1. Sc2BSb (P63/mmc): ML-r2SCAN ε_2^inter(1 eV) 19.5